Estimates, from a fitted model

For each compound: ML-estimated band gap [eV]; ML-estimated thermal conductivity λ [W/(m K)]; ML-estimated Debye temperature θ_D [kelvin]; ML-estimated mean atomic volume [Å³]; ML-estimated bulk modulus [GPa]
neodymium ruthenium oxide (Nd4Ru2O11): 1.1, 2.5, 395, 13.20, 138
Cs4.5Rb0.5BiP4Se12: 1.8, 0.44, 129, 33.5, 13.8
potassium zirconium palladium selenide (K2ZrPd3Se6): 1.1, 1.3, 173, 24.8, 28.7
Rb3Sb0.26Bi1.74F9: 4.7, 0.59, 213, 18.21, 26.3
gallium tin lead selenide (Ga2SnPbSe6): 1.7, 0.68, 181, 27.1, 30.9
PbS0.34Se0.66: 0.26, 1.4, 169, 27.8, 52
NdBiSe2O: 0.73, 1.4, 198, 23.9, 64
LaPO3: 5.4, 3.2, 386, 13.80, 102
Ca(HSeO3)2: 5.1, 1.6, 310, 13.06, 34.7
Ag2GaAlS4 (I-4): 3.0, 0.9, 263, 21.1, 68
CsH3C2S3: 3.9, 1.2, 170, 19.27, 10.0
Hf0.7O3SrTi0.3: 3.8, 3.7, 484, 13.10, 157
SrMgPO4F: 7.7, 2.1, 514, 12.14, 88
titanium tantalum oxide (Ti0.94Ta0.06O2): 3.3, 5.1, 677, 10.81, 199
K2CuP0.92Zr0.08: 1.5, 1.5, 224, 27.0, 23.4
HfMn9P3Br7N10: 2.9, 3.3, 283, 17.66, 55